Estimated by a model fitted to DFT

## monoclinic HfO2 (P21/c), C on O's site next to interstitial K
ML-estimated HSE06 results
remark: shallow levels aren't counted
(4+/2+) defect level above the top of the valence band: 2.61 eV

## silicon, Li–Te complex (Li_i–Te_Si)
ML-HSE06 results
remark: shallow levels aren't counted
(2+/+) defect level above the top of the valence band: 0.34 eV

## aluminum nitride, Ni–Fe complex (Ni_i–Fe_Al)
ML-HSE06 results
remark: shallow levels aren't counted
(2+/+) defect level above the top of the valence band: 0.88 eV

## boron nitride (F-43m), vacancy–Nb complex (V_B–Nb_B)
estimated HSE06 results
remark: shallow levels aren't counted
(−/2−) defect level above the top of the valence band: 4.34 eV

## 4H-silicon carbide, Zn–Be complex (Zn_C–Be_Si)
ML-HSE06 results
remark: shallow levels aren't counted
(3+/2+) defect level above the top of the valence band: 0.02 eV

## low quartz (silica), Na–P complex (Na_i–P_Si)
ML-HSE06 results
remark: shallow levels aren't counted
(0/2−) defect level above the top of the valence band: 7.5 eV

## HfZrO4 (Pc), Cu on Hf's site next to interstitial Co, an ordered alloy
ML-HSE06 results
remark: shallow levels aren't counted
(0/−) defect level above the top of the valence band: 2.69 eV

## cubic Sc2O3 (Ia-3), Be on Sc's site next to a vacancy of O
ML-HSE06 results
remark: shallow levels aren't counted
(0/−) defect level above the top of the valence band: 4.86 eV

## beta-gallium oxide, vacancy–vacancy complex (V_Ga–V_Ga)
ML-HSE06 results
remark: shallow levels aren't counted
(5−/6−) defect level above the top of the valence band: 2.97 eV

## zinc oxide, Na–C complex (Na_Zn–C_O)
ML-HSE06 results
remark: shallow levels aren't counted
(+/0) defect level above the top of the valence band: 1.48 eV

## cubic yttrium oxide (Ia-3), C–Sr complex (C_i–Sr_Y)
ML-HSE06 results
remark: shallow levels aren't counted
(−/2−) defect level above the top of the valence band: 4.03 eV

## cubic indium oxide, N–As complex (N_O–As_In)
surrogate HSE06 results
remark: shallow levels aren't counted
(5+/4+) defect level above the top of the valence band: 0.56 eV